Q: What does ML-r2SCAN meta-GGA give for Ca₃Sc₂Ge₄O₁₄ (space group C2)?
A: The elastic constant (C13) is 71 GPa.